compound & symmetry & theory & remark & highest optical phonon frequency at Γ [cm-1] \\
\hline
CuLaSe$_{3}$Sr & No. 63 & ML-r²SCAN+rVV10 & without LO-TO splitting & 190 \\
tetragonal AcCuO4Y & I4/mmm & ML-PBEsol+U & without LO-TO splitting & 591 \\
CoNb$_{2}$O$_{8}$Ti & No. 2 & ML-r²SCAN+U & without LO-TO splitting & 850 \\
CaSm2O4 & P2/m & ML-HSE06 & without LO-TO splitting & 570 \\
Ca2NbAl5SnO14 & Pmn21 & ML-r²SCAN & without LO-TO splitting & 909 \\
Ba3Pb2Be4Ti4O17 & C2 & ML-r²SCANh & without LO-TO splitting & 956 \\
CoNi$_{3}$P$_{3}$Zr$_{5}$ & No. 25 & ML-r²SCAN & without LO-TO splitting & 355 \\
IrO$_{8}$P$_{2}$Tl & No. 12 & ML-r²SCAN & without LO-TO splitting & 1168 \\
LuBiO3 & P63cm & ML-r²SCAN & without LO-TO splitting & 624 \\
lithium fluorosilicate & No. 225 & ML-r²SCAN & without LO-TO splitting & 734 \\
Hf$_{4}$Ni$_{4}$PSe$_{3}$Ti$_{12}$ & No. 148 & ML-r²SCAN & without LO-TO splitting & 361 \\
Nb$_{2}$V$_{3}$W$_{6}$ & No. 1 & ML-r²SCAN & without LO-TO splitting & 302 \\
calcium selenogallate & No. 82 & ML-r²SCAN+rVV10 & without LO-TO splitting & 270 \\
Mg5MnSe6 & C2/m & ML-r²SCAN & without LO-TO splitting & 286 \\
Na$_{4}$P$_{4}$Se$_{7}$Te & No. 2 & ML-r²SCAN+rVV10 & without LO-TO splitting & 476 \\
Au$_{10}$Lu$_{2}$O$_{20}$Y$_{3}$ & No. 2 & ML-PBEsol+U & without LO-TO splitting & 695 \\